Surrogate-model predictions

Cu2O (Pn-3m), H_i interstitial beside Ta substituting for Cu; ML-predicted HSE06; energy released by the reaction Ta_Cu(+2) + H_i(0) → Ta_Cu–H_i(+2): 0.19 eV
rutile GeO2 (P42/mnm), complex of a Cl atom occupying an O site and F on the O site; surrogate HSE06; binding energy (Fermi level at mid-gap): -0.14 eV
polar orthorhombic HfO2, substitutional In on the Hf site immediately neighbouring one N atom in an interstitial position; ML-predicted HSE06 (remark: shallow levels aren't counted); 0/-2 charge-state transition energy above the VBM: 2.84 eV
AlN (P63mc), Br on the N site paired with a N vacancy [-1], wurtzite; ML-HSE06; rate-limiting migration barrier: 4.97 eV
monoclinic ZrO2 (P21/c), Ca at a site normally held by Zr as a nearest neighbour of Hf substituting for Zr; estimated HSE06; binding energy (positive if they attract) (between neutral defects): 0.02 eV
3C-SiC, first-neighbour pair formed by a single Ti atom replacing Si and Cl substituting for C; ML-predicted HSE06; binding energy (positive if they attract) (Cl_C(+1) + Ti_Si(0) → Cl_C–Ti_Si(+1)): 0.92 eV
sapphire (Al2O3), complex of an Y_Al substitution and Zr in place of one Al atom; ML-HSE06 (remark: shallow levels aren't counted); -1/-2 thermodynamic level (from VBM): 7.88 eV
HfZrO4 (Pc), complex of S at an O site and Sr on the Hf site, an ordered alloy; surrogate HSE06; equilibrium binding energy at the conduction band's bottom: 0.19 eV
Si-I, Cl_i interstitial next to a Na atom at an interstitial site; ML-predicted HSE06 (remark: shallow levels aren't counted); +2/+1 charge-state transition energy above the VBM: 0.7 eV
zinc-blende ZnSe, Li at a site normally held by Zn directly beside a single Si atom replacing Se; estimated HSE06; pair binding energy (Li_Zn(-1) + Si_Se(+2) + 2 h⁺ → Li_Zn–Si_Se(+3)): 1.42 eV
ZB InP, substitutional As on the P site immediately neighbouring a single Mn interstitial; ML-predicted HSE06; neutral complex dissociation energy: 0.12 eV
beta-Si3N4, Be at a Si site next to C replacing a Si atom; ML-estimated HSE06 (remark: shallow levels aren't counted); transition level above valence band (0/-1): 1.08 eV
β-Ga2O3, C on O's site next to Nb on Ga's site; ML-predicted HSE06 (remark: shallow levels aren't counted); +6/+2 thermodynamic level below the CBM: 2.52 eV
cubic GaAs, nearest-neighbor pair of Hf at a Ga site and Cl in place of one As atom; ML-HSE06; neutral-state association energy: 0.62 eV
cubic Sc2O3, Al_Sc-Nb_Sc complex; ML-HSE06 (remark: shallow levels aren't counted); -1/-2 level, VBM-referenced: 5.53 eV
CuAu-I ordered InGaAs2 (P-4m2), In vacancy beside N at an As site, an ordered alloy; surrogate HSE06 (remark: shallow levels aren't counted); transition level above valence band (-1/-2): 0.38 eV
zircon, ZrSiO4, complex of beryllium in place of one zirconium atom and a molybdenum atom occupying a zirconium site; ML-estimated HSE06 (remark: shallow levels aren't counted); -1/-2 charge-state transition energy above the VBM: 4.16 eV
bixbyite In2O3 (Ia-3), Al_In substitution next to S replacing an O atom; ML-predicted HSE06; binding energy, neutral complex from neutral partners: 0.32 eV
wurtzite ZnO, In on Zn's site next to interstitial Zn; surrogate HSE06; energy released by the reaction In_Zn(+1) + Zn_i(+2) → In_Zn–Zn_i(+3): -1.12 eV
ceria (CeO2) (Fm-3m), nearest-neighbor pair of Sr replacing a Ce atom and a Hf_Ce substitution; surrogate HSE06; binding energy of the neutral pair: 0.68 eV
rock-salt MgO, Zn replacing a Mg atom beside Ca on the Mg site; ML-predicted HSE06; fixed-charge binding energy for Ca_Mg(0) + Zn_Mg(0) → Ca_Mg–Zn_Mg(0): 0.09 eV
Si2N2O (Cmc21), C on O's site next to Sn on Si's site; ML-estimated HSE06 (remark: shallow levels aren't counted); location of ε(+1/0) above the valence band edge: 1.35 eV
wurtzite GaN (P63mc), V_Ga vacancy next to a V_Ga vacancy; ML-predicted HSE06; binding energy of the complex formed via v_Ga(0) + v_Ga(0) → v_Ga–v_Ga(0): 1.22 eV
Y2O3 (Ia-3), palladium migration by the interstitial mechanism, bixbyite, charge +4; ML-estimated r2SCAN; energy barrier for diffusion (excluding formation): 2.05 eV
α-quartz SiO2 (P3221), V_O-Na_i pair; ML-predicted HSE06 (remark: shallow levels aren't counted); 0/-1 level relative to the VBM: 6.55 eV
cubic diamond (C), B substituting for C paired with a single Be interstitial at nearest-neighbour distance; ML-predicted HSE06; energy released by the reaction B_C(-1) + Be_i(+1) + h⁺ → B_C–Be_i(+1): 1.59 eV
AlAs, Nb substituting Al and migrating via a Al vacancy with charge -2, zinc-blende; ML-predicted HSE06; rate-limiting migration barrier: 2.09 eV
InGaZnO4 (P2/m), P at an O site next to a Sn atom occupying a Zn site, an ordered alloy; estimated HSE06 (remark: shallow levels aren't counted); +5/+3 ionization level above the VBM: 0.79 eV
zinc-blende ZnS, complex of a Cr_i interstitial and a Mn_i interstitial; surrogate HSE06; binding energy (positive if they attract) (Cr_i(+1) + Mn_i(+2) → Cr_i–Mn_i(+3)): -0.29 eV
Ge (Fd-3m), interstitial Ti with charge +3, diamond-cubic; ML-predicted r2SCAN; hopping barrier for long-range diffusion: 1.3 eV
BN (F-43m), nearest-neighbor pair of antimony at a boron site and lutetium in place of one boron atom; ML-estimated HSE06 (remark: shallow levels aren't counted); ε(-1/-2) referenced to the valence band edge: 5.62 eV
hafnon, HfSiO4, Mo on Si's site next to Ta on Hf's site; ML-HSE06; binding energy, neutral complex from neutral partners: 0.76 eV